Estimates for ideal, clean interfaces

Task: estimate the estimated r²SCAN+rVV10 result for monoclinic HZO(001) [ferroelectric hafnia (100)] grown on trigonal cadmium metaarsenate (10$\bar{1}$2).
Answer: work of separation 1.55 J/m²

Q: What does estimated r²SCAN+rVV10 give for hexagonal copper aluminum oxide (10$\bar{1}$0) grown on tetragonal thallium indium ditelluride (110)?
A: The work of separation is 0.49 J/m².

Task: estimate the estimated r²SCAN+rVV10 result for aluminum(111)/B-type pentoxide-type niobium pentoxide (100) (remark: this method failed a lab check: a work of adhesion's change between two substrates).
Answer: work of separation 1.2 J/m²

Task: estimate the estimated r²SCAN+rVV10 result for R-3m PtCoO2(01-12) on P-4m2 AlInAs2(001) [zincblende (100)] (remark: this method failed a lab check: work of separation).
Answer: work of separation 1.08 J/m²

Q: What does estimated r²SCAN+rVV10 give for I4/mmm K2MgH4(001) on Fm-3m K2Se(111)?
A: The work of separation is 0.21 J/m².

Q: What does estimated r²SCAN+rVV10 give for tetragonal pentamolybdenum trisilicide (110) grown on cubic potassium hexachloropalladate(IV) (110) (remark: this method failed a lab check: work of separation)?
A: The work of separation is 2.2 J/m².

Task: estimate the estimated r²SCAN+rVV10 result for tetragonal Rb$_2$CaH$_4$(001) grown on cubic cadmium selenide (100).
Answer: work of separation 0.56 J/m²

Task: estimate the estimated r²SCAN+rVV10 result for hexagonal pentatitanium trisilicide (0001) grown on hexagonal neodymium(0001).
Answer: work of separation 2.74 J/m²

Q: What does estimated r²SCAN+rVV10 give for trigonal platinum diselenide (0001) grown on cubic TaIr$_3$(111)?
A: The work of separation is 1.87 J/m².

Q: What does estimated r²SCAN+rVV10 give for Fm-3m HfO2(110) on I4/mmm Ba2ZrS4(001)?
A: The work of separation is 0.67 J/m².

Task: estimate the estimated r²SCAN+rVV10 result for P213 RhSi(111) on I4/mmm Bi2O2Se(112) (remark: this method failed a lab check: work of separation).
Answer: work of separation 1.72 J/m²

Q: What does estimated r²SCAN+rVV10 give for cubic YNiBi(110) grown on trigonal CuScS$_2$(11$\bar{2}$0)?
A: The work of separation is 1.56 J/m².